Neural-network predictions for materials that may not exist

cubic ScMgCu3Se4 (P-43m), at 300 K | ML-DFT (r2SCAN) | isotopically pure lattice thermal conductivity: 2.4 W/(m K)
orthorhombic GaNa3As2 (Ibam), at 300 K | ML-r2SCAN+rVV10 | isotopically pure lattice thermal conductivity: 1.2 W/(m K)
orthorhombic CoZnSr2O4 (Cmc21), at 300 K | ML-r2SCAN+U | isotopically pure lattice thermal conductivity: 4 W/(m K)
cubic ZrTeS (P213), at 300 K | ML-DFT (r2SCAN) | isotopically pure lattice thermal conductivity: 5 W/(m K)
tetragonal SnGe2Si (I-42d), temperature: 300 | ML-DFT (r2SCAN) | mean lattice thermal conductivity with one isotope of each element at 300 K by the Boltzmann equation in r2SCAN: 35 W/(m K)
Rb2K12Se7 (Cm) | ML-DFT (r2SCAN) | mean lattice thermal conductivity with one isotope of each element at 300 K by the Boltzmann equation in r2SCAN: 0.8 W/(m K)
trigonal TlSBr (P3m1) | ML-r2SCAN+D4 | mean lattice thermal conductivity with one isotope of each element at 300 K by the Boltzmann equation in r2SCAN: 0.8 W/(m K)
K10GaTePSe9 (Pmc21) | ML-r2SCAN+rVV10 | mean lattice thermal conductivity with one isotope of each element at 300 K by the Boltzmann equation in r2SCAN: 0.4 W/(m K)
tetragonal NpNa4O5 (I4/m), at 300 K | ML-DFT (r2SCAN) | isotopically pure lattice thermal conductivity: 5 W/(m K)
orthorhombic Ag2K3CsAs2 (Pmmm), at 300 K | ML-r2SCAN+rVV10 | isotopically pure lattice thermal conductivity: 0.9 W/(m K)
Cs4ZnBeTi2Te8 (Cc) | ML-r2SCAN+rVV10 | mean lattice thermal conductivity with one isotope of each element at 300 K by the Boltzmann equation in r2SCAN: 0.32 W/(m K)
monoclinic YSiAgGeS6 (Cc), temperature: 300 | ML-r2SCAN+rVV10 | mean lattice thermal conductivity with one isotope of each element at 300 K by the Boltzmann equation in r2SCAN: 0.7 W/(m K)
Sr3Al2O6 (R-3m), temperature: 300 | ML-DFT (r2SCAN) | mean lattice thermal conductivity with one isotope of each element at 300 K by the Boltzmann equation in r2SCAN: 2.3 W/(m K)
monoclinic AlInCa2F8 (P2/m), at 300 K | ML-DFT (r2SCAN) | isotopically pure lattice thermal conductivity: 1.4 W/(m K)
layered NbLiO2, at 300 K | ML-DFT (r2SCAN) | isotopically pure lattice thermal conductivity: 21 W/(m K)
tetragonal Sr5P4 (I41/acd), temperature: 300 | ML-r2SCAN+rVV10 | mean lattice thermal conductivity with one isotope of each element at 300 K by the Boltzmann equation in r2SCAN: 1.8 W/(m K)